These calculated values have been blurred a little, so none is exact

We ran approximate HSE06 hybrid DFT on a Zr–Sr defect pair (Zr_Hf–Sr_Hf) in monoclinic hafnium dioxide and found that its association energy (E_F at the CBM, positive = bound) is -0.28 eV.